Formula & Method & Remark & Result \\
\hline
amorphous As24Si14Se32S30 & ML-HSE06 & a learned potential made the glass & predicted energy gap excluding band tails 2.71 eV \\
glassy (SiO2)0.649(Y2O3)0.25(La2O3)0.101 & ML-r2SCAN & a learned potential made the glass & predicted electronic band gap taking tail states into account 4.57 eV \\
glassy (SiO2)0.687(La2O3)0.205(TiO2)0.108 & ML-HSE06 & a learned potential made the glass & predicted electronic band gap taking tail states into account 5.02 eV \\
glassy Si0.71Ta0.29O1.898N0.165 & ML-HSE06 & a learned potential made the glass & predicted electronic band gap taking tail states into account 4.12 eV \\
glassy Ge7Si15S78 (at.%) & ML-HSE06 & a learned potential made the glass & predicted energy gap excluding band tails 3.38 eV \\
glassy Si0.52Sr0.31Sc0.17O1.128N0.318 & ML-HSE06 & a learned potential made the glass & predicted electronic band gap taking tail states into account 4.36 eV \\
glassy (Ta2O5)0.266(SiO2)0.494(MgO)0.241 & ML-HSE06 & a learned potential made the glass & predicted electronic band gap taking tail states into account 4.95 eV \\
glassy (SiO2)0.639(Al2O3)0.259(Sc2O3)0.102 & ML-r2SCAN & a learned potential made the glass & predicted electronic band gap taking tail states into account 4.31 eV \\
glassy Ga7Se53S40 (at.%) & ML-HSE06 & a learned potential made the glass & predicted energy gap excluding band tails 2.19 eV \\
glassy Si0.74Y0.18La0.08O1.181N0.459 & ML-r2SCAN & a learned potential made the glass & predicted electronic band gap taking tail states into account 3.56 eV \\
glassy Al6Ge6As35S53 (at.%) & ML-r2SCAN+D3 & a learned potential made the glass & predicted energy gap excluding band tails 1.97 eV \\
glassy Ge13As4Te63Se20 (at.%) & ML-r2SCAN+D3 & a learned potential made the glass & predicted energy gap excluding band tails 1.06 eV \\